Machine-learning estimates, not calculations

| crystal | symmetry | case | functional | remark | result |
|---|---|---|---|---|---|
| cubic InP | F-43m | In-site Mo next to In-site As | surrogate HSE | shallow levels aren't counted | (3+/2+) triple donor level above the valence band 0.33 eV |
| alpha-Al2O3 | R-3c | Al-site Si next to Al-site Nb | ML-HSE | shallow levels aren't counted | (+/0) donor level above the valence band 6.36 eV |
| wurtzite AlN | - | Al-site Ga next to N-site Cl | surrogate HSE | shallow levels aren't counted | (2+/0) transition level above the valence band 4.51 eV |
| zinc blende ZnS | - | Zn-site Sb next to Zn-site Hf | ML-HSE | shallow levels aren't counted | (0/-) acceptor level above the valence band 2.88 eV |
| HfZrO4 | Pc | Hf-site W next to Hf-site Sr, chemically ordered alloy | surrogate HSE | shallow levels aren't counted | (0/-) acceptor level above the valence band 3.45 eV |
| wurtzite GaN | P63mc | F interstitial next to Ga-site Y | surrogate HSE | shallow levels aren't counted | (+/0) donor level above the valence band 0.62 eV |
| alpha-CaF2 | - | Li interstitial next to F-site C | estimated HSE | shallow levels aren't counted | (6+/4+) transition level above the valence band 3.04 eV |
| hexagonal GeO2 | - | Ge-site Sn next to Ge-site Na | ML-predicted HSE | shallow levels aren't counted | (0/-) acceptor level above the valence band 1.72 eV |
| wurtzite ZnO | P63mc | Zn-site Sr next to O-site Si | ML-estimated HSE | shallow levels aren't counted | (+/0) donor level above the valence band 1.42 eV |
| 2H-MoS2 | P63/mmc | Sn on Mo's site next to Ta on Mo's site | ML-predicted HSE | shallow levels aren't counted | (-/2-) double acceptor level above the valence band 0.61 eV |
| baddeleyite (ZrO2) | - | Zr-site W next to Zr-site Ba | ML-HSE | shallow levels aren't counted | (0/-) acceptor level above the valence band 3.44 eV |
| bixbyite In2O3 | Ia-3 | O-site N next to In-site Ca | surrogate HSE | shallow levels aren't counted | (3+/2+) triple donor level above the valence band 1.23 eV |